Approximate values from a learned model.

Calculations on CaZrTi3Be3O12 (R-3m) with ML-r2SCAN yield a m$_{h}$ of 1.82 m_e.
With ML-r2SCAN+U, we obtain for Sr$_{3}$Mn$_{6}$FeSbO$_{15}$ (Cm) a m$_{h}$ of 5.1 m_e.
With ML-r2SCAN+U, we obtain for the vanadium cobalt iron oxide V$_{4}$Co$_{2}$FeO$_{9}$ (P1) a m$_{h}$ of 9.2 m_e.
Calculations on CoNi$_{3}$W$_{6}$S$_{3}$O$_{25}$ (P2$_{1}$) with ML-r2SCAN+U yield a m$_{h}$ of 12.0 m_e.
Calculations on K3Sc3HfS8 (R-3m) with ML-r2SCAN yield a m$_{h}$ of 0.74 m_e.
Calculations on VSe$_{4}$Br (C2/c) with ML-r2SCAN+rVV10 yield a m$_{h}$ of 1.16 m_e.
Calculations on ordered K$_{0.5}$Li$_{0.5}$BiSO$_{3}$ (P2/c) with ML-r2SCAN yield a m$_{h}$ of 1.27 m_e.
Calculations on the calcium cadmium oxide Ca$_{7}$CdO$_{8}$ (P4/mmm) with ML-r2SCAN yield a m$_{h}$ of 1.06 m_e.
Calculations on Sn$_{5}$Hg$_{9}$Mo$_{2}$O$_{14}$F$_{22}$ (P$\bar{3}$m1) with ML-r2SCAN+rVV10 yield a m$_{h}$ of 4.5 m_e.
Calculations on Cs$_{2}$MgFeIr$_{2}$Br$_{12}$ (P312) with ML-r2SCAN+rVV10 yield a m$_{h}$ of 12.3 m_e.
With ML-r2SCAN, we obtain for Ra$_{3}$Sr$_{3}$Ge$_{2}$O$_{10}$ (P$\bar{1}$) a m$_{h}$ of 7.0 m_e.
Calculations on Eu$_{3}$Si$_{6}$O$_{9}$N$_{4}$ (P3) with ML-r2SCAN yield a m$_{h}$ of 48 m_e.
With ML-r2SCAN+rVV10, we obtain for B$_{2}$H$_{2}$O$_{4}$ (Pbca) a m$_{h}$ of 6.5 m_e.
Calculations on SiAs2O7 (P63/m) with an ML model of a calculation of effective masses (r2SCAN on HSE06's structure, without spin-orbit coupling) yield a ⟨m$_{h}$*⟩ of 4.1 m_e.
Calculations on the thallium cadmium iodide Tl$_{3}$CdI$_{5}$ (I4/mcm) with ML-r2SCAN+rVV10 yield a m$_{h}$ of 0.97 m_e.
Calculations on Ba$_{3}$Zn$_{6}$Ti$_{4}$TeO$_{20}$ (C2/m) with ML-r2SCAN yield a m$_{h}$ of 3.6 m_e.
Calculations on the strontium manganese telluride Sr$_{4}$MnTe$_{5}$ (I$\bar{4}$) with ML-r2SCAN+rVV10, without spin-orbit coupling, averaged at 300 K, over all directions yield a ⟨m$_{h}$*⟩ of 2.67 m_e.
With ML-r2SCAN, we obtain for Sr$_{23}$SnW$_{7}$MoO$_{48}$ (P$\bar{1}$) a m$_{h}$ of 9.5 m_e.
With ML-r2SCAN+rVV10, we obtain for KY$_{2}$Ga$_{2}$Sb$_{2}$S$_{2}$Cl$_{9}$ (P3m1) a m$_{h}$ of 0.99 m_e.
With ML-r2SCAN, we obtain for the calcium aluminum nitride Ca$_{3}$Al$_{2}$N$_{4}$ (Pnnm) a m$_{h}$ of 1.44 m_e.
With ML-r2SCAN, we obtain for Ba$_{2}$TiGeTe$_{2}$O$_{12}$ (C2/c) a m$_{h}$ of 4.3 m_e.
Calculations on Rb3Sr2Li9Zr4Se16 (P-1) with ML-r2SCAN+rVV10 yield a m$_{h}$ of 0.99 m_e.
Calculations on KLi2Ca3UI14 (Immm, orthorhombic) with ML-r2SCAN+rVV10 yield a m$_{h}$ of 2.74 m_e.
With ML-r2SCAN+U, we obtain for ordered Ti$_{0.5}$Hf$_{0.5}$VO$_{3}$ (P321) a m$_{h}$ of 9.3 m_e.